ML estimates (not simulated directly).

When amorphous Zr93B7 oxynitride with 50% N is calculated with ML-r²SCAN+rVV10 (remark: a learned potential made the glass), the average coordination number of the cations is 5.8.

We ran ML-r²SCAN+rVV10 on a-Lu0.51Ta0.38Hf0.11O1.94 (remark: a learned potential made the glass) and found that its average coordination number of the cations is 6.2.

When a-Zr0.53Hf0.25Ti0.12La0.1O1.95 is calculated with ML-r²SCAN+rVV10 (remark: a learned potential made the glass), the average coordination number of the cations is 6.5.

When amorphous Mo69Zr17Sr14 oxide is calculated with ML-r²SCAN+rVV10 (remark: a learned potential made the glass), the average coordination number of the cations is 5.6.

When amorphous Ta76Zr17Si7 oxide is calculated with ML-r²SCAN+rVV10 (remark: a learned potential made the glass), the average coordination number of the cations is 5.6.

We ran ML-r²SCAN+rVV10 on amorphous In46Ge25Sn17La12 oxide (remark: a learned potential made the glass) and found that its average coordination number of the cations is 5.6.

When amorphous silicon zirconium calcium oxynitride (Zr/(Si+Zr+Ca) = 0.14, Ca/(Si+Zr+Ca) = 0.05, N/(N+O) = 0.42) is calculated with ML-r²SCAN+rVV10 (remark: a learned potential made the glass), the average coordination number of the cations is 4.3.

We ran ML-r²SCAN+rVV10 on a-Hf0.51Ti0.37Si0.12O2 (remark: a learned potential made the glass) and found that its average coordination number of the cations is 5.8.

We ran ML-r²SCAN+rVV10 on a-Sc0.85Ca0.08Al0.07O1.46 (remark: a learned potential made the glass) and found that its average coordination number of the cations is 5.8.

When amorphous Al95La5 oxynitride with 17% N is calculated with ML-r²SCAN+rVV10 (remark: a learned potential made the glass), the average coordination number of the cations is 4.5.

We ran ML-r²SCAN+rVV10 on amorphous Ta37Ge36Zr27 oxide (remark: a learned potential made the glass) and found that its average coordination number of the cations is 5.3.

When a-Si0.44B0.3Al0.19Na0.07O1.65 is calculated with ML-r²SCAN+rVV10 (remark: a learned potential made the glass), the average coordination number of the cations is 3.8.